ML-r2SCAN+rVV10 gives Ag₄Sn₂Te₅ [R3̄m] a minimum unscreened plasma frequency of 1.94 eV.
ML-r²SCAN predicts that CoNiGaHf [Pmmm] has a minimum unscreened plasma frequency of 2.88 eV.
ML-r²SCAN gives Hf₅S₂C₃ [R3̄m] a minimum unscreened plasma frequency of 2.05 eV.
ML-r²SCAN gives Sr2MgCo2Zn [Ibam] a minimum unscreened plasma frequency of 1.24 eV.
ML-r²SCAN predicts that Y5N2 [C2/c] has a minimum unscreened plasma frequency of 1.35 eV.
ML-r²SCAN gives Y₅NiPb₃ [P6₃/mcm] a minimum unscreened plasma frequency of 1.65 eV.
ML-r²SCAN gives Y₂Cu₄AuGa₃ [P4̄m2] a minimum unscreened plasma frequency of 4.07 eV.
ML-r²SCAN predicts that La₅PtNi₂ [I4/mcm] has a minimum unscreened plasma frequency of 2.14 eV.
ML-r²SCAN gives La₃AgTi [Immm] a minimum unscreened plasma frequency of 1.82 eV.
ML-r²SCAN gives Y₅Zn₃Ga₇Ir [R3m] a minimum unscreened plasma frequency of 2.17 eV.
ML-r²SCAN predicts that Gd₃LaRh₈ [R3m] has a minimum unscreened plasma frequency of 3.54 eV.
ML-r²SCAN gives NiIr [Pmmn] a minimum unscreened plasma frequency of 3.79 eV.
ML-r²SCAN gives Y₂Au₄Zn₃Ge [P4̄m2] a minimum unscreened plasma frequency of 2.89 eV.
ML-r²SCAN predicts that Mn3Sn5C2N [I4/mmm] has a minimum unscreened plasma frequency of 2.00 eV.
ML-r²SCAN gives Y₂Rh₅AlS₂ [P4/mbm] a minimum unscreened plasma frequency of 1.75 eV.
ML-r²SCAN predicts that Sc2Mn2Ge2C [C2/m] has a minimum unscreened plasma frequency of 1.67 eV.